These calculated values have been blurred a little, so none is exact.

With approximate hybrid DFT (HSE06), the migration barrier (within the (0 0 1) plane) for migration of the S interstitial in wurtzite zinc(II) oxide (charge state +2) is about 1.06 eV.
We report the approximate DFT (r2SCAN) migration barrier (along [0 0 1]) for Cr migration by the interstitial mechanism in Ga2O3 (C2/m, β-phase, charge +3, unpaired electrons: 3) (remark: In r2SCAN a form with the displaced host atom further from the guest, or the host further rearranged, lies up to 0.3 eV below the lowest compact form; By the program's test, r2SCAN's top is a crossing of two electronic states, and not a smooth saddle) as 1.79 eV.
For migration of the vanadium interstitial in diamond-cubic germanium (charge state +1, unpaired electrons: 4), the migration barrier (in all three dimensions) at the approximate hybrid DFT (HSE06) level of theory is 0.97 eV.
Q: What is the approximate DFT (r2SCAN) migration barrier (in all three dimensions) for vacancy-assisted diffusion of substitutional O on S sites in zinc-blende ZnS (charge state 0)? A: 2.27 eV.
Q: What is the approximate DFT (r2SCAN) migration barrier (in all three dimensions) for vacancy-assisted diffusion of substitutional In on Cd sites in zinc-blende cadmium telluride (charge state -1)? A: about 1.51 eV.
Approximate DFT (r2SCAN) | migration of the Ag interstitial in corundum aluminum oxide (charge state +1) | migration barrier (within the (0 0 1) plane) | 1.35 eV
The table lists the approximate DFT (r2SCAN) migration barrier (within the (0 0 1) plane) for Al migration by the interstitial mechanism in MoS2 (P63/mmc, bulk 2H, charge +1) as 1.2 eV.
Entry for migration of the Ta interstitial in β-silicon nitride (charge state +2, unpaired electrons: 3): approximate hybrid DFT (HSE06) migration barrier (along [0 0 1]) = 1.65 eV.
Property: migration barrier (in all three dimensions); system: K migration by the interstitial mechanism in CaF2 (Fm-3m, fluorite-type, charge +1); approximate DFT (r2SCAN) value: about 2.4 eV.
Modelling Al migration by the interstitial mechanism in ZnSe (F-43m, zinc-blende, charge +3) (remark: In r2SCAN a form with the displaced host atom further from the guest, or the host further rearranged, lies up to 0.2 eV below the lowest compact form) with approximate DFT (r2SCAN), one finds that the migration barrier (in all three dimensions) is 1.03 eV.
Entry for vacancy-assisted diffusion of substitutional N on Ge sites in diamond-cubic germanium (charge state -1) (remark: At the lowest form or the saddle a carrier is only weakly bound, and spreads over much of the supercell): approximate DFT (r2SCAN) migration barrier (in all three dimensions) = about 2.3 eV.
